Tl dissolved in Cu at 450 K; ML-r2SCAN meta-GGA; Gibbs free energy of grain boundary segregation -0.76 eV
Cl in W at 400 K; ML-r2SCAN meta-GGA; Gibbs free energy of grain boundary segregation -2.81 eV
Ba dissolved in Al at 550 K; ML-r2SCAN meta-GGA; Gibbs free energy of grain boundary segregation -2.25 eV
In dissolved in Ag at 900 K; ML-r2SCAN meta-GGA; Gibbs free energy of grain boundary segregation -0.11 eV
Ge dissolved in Cu at 450 K; ML-r2SCAN meta-GGA; Gibbs free energy of grain boundary segregation -0.40 eV
O dissolved in Al at 650 K; ML-r2SCAN meta-GGA; Gibbs free energy of grain boundary segregation -0.31 eV
Be dissolved in Cu at 650 K; ML-r2SCAN meta-GGA; Gibbs free energy of grain boundary segregation -0.40 eV
Br dissolved in Mo at 400 K; ML-r2SCAN meta-GGA; Gibbs free energy of grain boundary segregation -1.82 eV
Hg dissolved in Mo at 600 K; ML-r2SCAN meta-GGA; Gibbs free energy of grain boundary segregation -1.28 eV
I dissolved in Pt at 750 K; ML-r2SCAN meta-GGA; Gibbs free energy of grain boundary segregation -0.99 eV
Mg-doped hcp-Co at 850 K; ML-r2SCAN meta-GGA; Gibbs free energy of grain boundary segregation -0.45 eV
O dissolved in Pt at 550 K; ML-r2SCAN meta-GGA; Gibbs free energy of grain boundary segregation -0.53 eV
Cl in Al at 550 K; ML-r2SCAN meta-GGA; Gibbs free energy of grain boundary segregation -1.41 eV
F in Ta at 700 K; ML-r2SCAN meta-GGA; Gibbs free energy of grain boundary segregation -1.40 eV
B dissolved in Au at 400 K; ML-r2SCAN meta-GGA; Gibbs free energy of grain boundary segregation -0.29 eV
Mn dissolved in Ag at 550 K; ML-r2SCAN meta-GGA; Gibbs free energy of grain boundary segregation -0.01 eV
S in Pd at 850 K; ML-r2SCAN meta-GGA; Gibbs free energy of grain boundary segregation -1.03 eV
Br dissolved in Ru at 400 K; ML-r2SCAN meta-GGA; Gibbs free energy of grain boundary segregation -1.63 eV
P in hcp Co at 750 K; ML-r2SCAN meta-GGA; Gibbs free energy of grain boundary segregation -0.77 eV
La dissolved in Ru at 850 K; ML-r2SCAN meta-GGA; Gibbs free energy of grain boundary segregation -1.58 eV
Hf dissolved in Rh at 400 K; ML-r2SCAN meta-GGA; Gibbs free energy of grain boundary segregation -0.39 eV
B dissolved in Al at 750 K; ML-r2SCAN meta-GGA; Gibbs free energy of grain boundary segregation -0.77 eV
Fe dissolved in Ti at 550 K; ML-r2SCAN meta-GGA; Gibbs free energy of grain boundary segregation -0.39 eV
O in Co at 800 K; ML-r2SCAN meta-GGA; Gibbs free energy of grain boundary segregation -1.00 eV
Bi dissolved in Rh at 700 K; ML-r2SCAN meta-GGA; Gibbs free energy of grain boundary segregation -0.92 eV
N dissolved in Ta at 400 K; ML-r2SCAN meta-GGA; Gibbs free energy of grain boundary segregation -1.34 eV
K dissolved in W at 550 K; ML-r2SCAN meta-GGA; Gibbs free energy of grain boundary segregation -2.73 eV
I dissolved in Ru at 800 K; ML-r2SCAN meta-GGA; Gibbs free energy of grain boundary segregation -1.41 eV
Tc dissolved in Pt at 500 K; ML-r2SCAN meta-GGA; Gibbs free energy of grain boundary segregation 0.01 eV
K dissolved in Au at 450 K; ML-r2SCAN meta-GGA; Gibbs free energy of grain boundary segregation -1.02 eV